{"formula": "C2 Pd1 Pt1", "sg": "#216", "case": "palladium–carbon anti-site defect pair, charge: 0", "xc": "ML-r²SCAN", "defect formation energy E_form of a closely spaced antisite pair [eV]": 2.22}